Estimated by a model fitted to DFT

{"formula": "ZrOS(110) covered by Zr3Te(110)", "xc": "ML-predicted r²SCAN+rVV10", "remark": "this method failed a lab check: work of separation", "ideal work of separation [J m⁻²]": 2.65}
{"formula": "ThIr5(0001) covered by LaZn5(0001)", "xc": "ML-predicted r²SCAN+rVV10", "ideal work of separation [J m⁻²]": 5.1}
{"formula": "La2SiO5(100) covered by InN(10-10)", "xc": "ML-predicted r²SCAN+rVV10", "ideal work of separation [J m⁻²]": 1.15}
{"formula": "I41/amd WB(001) on P4132 Nb3Al2C(100)", "xc": "ML-predicted r²SCAN+rVV10", "ideal work of separation [J m⁻²]": 4.16}